Surrogate-model predictions

## I41md NbAs(001) on F-43m ZnS(100)
estimated r2SCAN+rVV10 results
remark: this method failed a lab check: work of separation
work of separation: 2.41 J/m²

## hexagonal Mo2GaC(0001)/hexagonal MoSe2(0001) interface
estimated r2SCAN+rVV10 results
remark: this method failed a lab check: work of separation
work of separation: 1.47 J/m²